Estimates, from a fitted model

For each compound: ML-estimated formation enthalpy [eV/at.]; ML-estimated mean atomic volume [Å^3]
LiAlCr₄O₈ (Cm, no. 8): -2.59, 9.79
Cs₂Hg₃Cl₈: -1.26, 31.7
VRuO₄: -1.78, 10.89
Y₂Cu₃O₆: -2.26, 12.15
Gd3SbO7: -3.24, 13.53
Fe₀.₉₆Zn₀.₀₄N₀.₉₁: -0.19, 9.97
Sm2IrO5: -2.73, 13.46
Sr₀.₃Ba₀.₇FeO₂.₉₇₉: -2.26, 12.46
K8Si2Pd3O11: -1.93, 16.69
RbSiBrO₅: -1.45, 16.07
RbCs₂CeCl₆: -2.47, 37.9
I3N: 0.35, 36.8
KNdCl₄ (P6̄, no. 174): -2.58, 27.5
VCr2: -0.01, 12.64
MgH₈SeO₈ (P2₁/c, no. 14): -1.26, 9.44
Ti₃Cu₃WO₁₂: -2.29, 10.90